{"compound": "Cu₃Au(111) contact to 1L-PbI₂", "method": "ML-r²SCAN+rVV10 with HSE06 band edges", "remark": "this method failed a lab check", "electron barrier [eV]": 0.00}
{"compound": "monolayer TiS3 on Re(0001)", "method": "ML-r²SCAN+rVV10 with HSE06 band edges", "remark": "this method failed a lab check", "electron barrier [eV]": 0.02}
{"compound": "Zn(101̄0) contact to 1L-HfSe₂", "method": "ML-r²SCAN+rVV10 with HSE06 band edges", "remark": "this method failed a lab check", "electron barrier [eV]": 0.24}
{"compound": "Sb(011̄2) contact to 1L-α-In₂Se₃ (tetrahedral In down)", "method": "ML-r²SCAN+rVV10 with HSE06 band edges", "remark": "this method failed a lab check", "electron barrier [eV]": 0.35}
{"compound": "HfN(100) contact to 1L-Bi₂Se₃", "method": "ML-r²SCAN+rVV10 with HSE06 band edges", "remark": "this method failed a lab check", "electron barrier [eV]": -0.88}
{"compound": "Pt₃Sn(111) contact to 1L-ZrSe₃", "method": "ML-r²SCAN+rVV10 with HSE06 band edges", "remark": "this method failed a lab check", "electron barrier [eV]": 0.29}
{"compound": "TaC(100) contact to 1L-MoSi₂N₄", "method": "ML-r²SCAN+rVV10 with HSE06 band edges", "remark": "this method failed a lab check", "electron barrier [eV]": 0.01}
{"compound": "Cu(111) contact to 1L-WSe₂", "method": "ML-r²SCAN+rVV10 with HSE06 band edges", "remark": "this method failed a lab check", "electron barrier [eV]": 0.65}
{"compound": "CoSi₂(110) contact to 1L-PtTe₂", "method": "ML-r²SCAN+rVV10 with HSE06 band edges", "remark": "this method failed a lab check", "electron barrier [eV]": 0.89}
{"compound": "PdTe₂ contact to 1L-GaTe", "method": "ML-r²SCAN+rVV10 with HSE06 band edges", "remark": "this method failed a lab check", "electron barrier [eV]": 1.03}
{"compound": "monolayer MoTe2 on VS2", "method": "ML-r²SCAN+rVV10 with HSE06 band edges", "remark": "this method failed a lab check", "electron barrier [eV]": 1.30}
{"compound": "V(100) contact to 1L-TiS₃", "method": "ML-r²SCAN+rVV10 with HSE06 band edges", "remark": "this method failed a lab check", "electron barrier [eV]": 0.01}
{"compound": "monolayer SnSe on Cr(110)", "method": "ML-r²SCAN+rVV10 with HSE06 band edges", "remark": "this method failed a lab check", "electron barrier [eV]": 0.78}
{"compound": "HfTe₂ contact to 1L-ZrSe₂", "method": "ML-r²SCAN+rVV10 with HSE06 band edges", "remark": "this method failed a lab check", "electron barrier [eV]": 0.23}
{"compound": "monolayer Bi2Se3 on Ru(10-10)", "method": "ML-r²SCAN+rVV10 with HSE06 band edges", "remark": "this method failed a lab check", "electron barrier [eV]": -0.45}
{"compound": "Pt(111) contact to 1L-InSe", "method": "ML-r²SCAN+rVV10 with HSE06 band edges", "remark": "this method failed a lab check", "electron barrier [eV]": 0.65}
{"compound": "VN(100) contact to 1L-MoS₂", "method": "ML-r²SCAN+rVV10 with HSE06 band edges", "remark": "this method failed a lab check", "electron barrier [eV]": 0.22}
{"compound": "monolayer GaTe on Ag(100)", "method": "ML-r²SCAN+rVV10 with HSE06 band edges", "remark": "this method failed a lab check", "electron barrier [eV]": 0.45}
{"compound": "Ru(112̄0) contact to 1L-HfSe₂", "method": "ML-r²SCAN+rVV10 with HSE06 band edges", "remark": "this method failed a lab check", "electron barrier [eV]": 0.40}
{"compound": "Al(100) contact to 1L-MoSSe (S side down)", "method": "ML-r²SCAN+rVV10 with HSE06 band edges", "remark": "this method failed a lab check", "electron barrier [eV]": 0.39}
{"compound": "graphite contact to 1L-Bi₂Te₃", "method": "ML-r²SCAN+rVV10 with HSE06 band edges", "remark": "this method failed a lab check", "electron barrier [eV]": -0.40}
{"compound": "Bi(0001) contact to 1L-GeSe", "method": "ML-r²SCAN+rVV10 with HSE06 band edges", "remark": "this method failed a lab check", "electron barrier [eV]": 0.96}
{"compound": "IrO₂(110) contact to 1L-SnO", "method": "ML-r²SCAN+rVV10 with HSE06 band edges", "remark": "this method failed a lab check", "electron barrier [eV]": 2.24}
{"compound": "IrO₂(110) contact to 1L-ZrNCl", "method": "ML-r²SCAN+rVV10 with HSE06 band edges", "remark": "this method failed a lab check", "electron barrier [eV]": 1.24}
{"compound": "monolayer ZrSe3 on Ni(111)", "method": "ML-r²SCAN+rVV10 with HSE06 band edges", "remark": "this method failed a lab check", "electron barrier [eV]": 0.23}
{"compound": "As(0001) contact to 1L-HfS₂", "method": "ML-r²SCAN+rVV10 with HSE06 band edges", "remark": "this method failed a lab check", "electron barrier [eV]": 0.24}
{"compound": "monolayer SnSe2 on Ta(111)", "method": "ML-r²SCAN+rVV10 with HSE06 band edges", "remark": "this method failed a lab check", "electron barrier [eV]": 0.37}
{"compound": "NbC(100) contact to 1L-PdS₂", "method": "ML-r²SCAN+rVV10 with HSE06 band edges", "remark": "this method failed a lab check", "electron barrier [eV]": 0.56}
{"compound": "monolayer WS2 on TiSe2", "method": "ML-r²SCAN+rVV10 with HSE06 band edges", "remark": "this method failed a lab check", "electron barrier [eV]": 1.60}
{"compound": "Al(111) contact to 1L-GaS", "method": "ML-r²SCAN+rVV10 with HSE06 band edges", "remark": "this method failed a lab check", "electron barrier [eV]": 0.62}
{"compound": "TiS₂ contact to 1L-SnS", "method": "ML-r²SCAN+rVV10 with HSE06 band edges", "remark": "this method failed a lab check", "electron barrier [eV]": 1.89}
{"compound": "Zn(101̄0) contact to 1L-ZrSe₂", "method": "ML-r²SCAN+rVV10 with HSE06 band edges", "remark": "this method failed a lab check", "electron barrier [eV]": 0.26}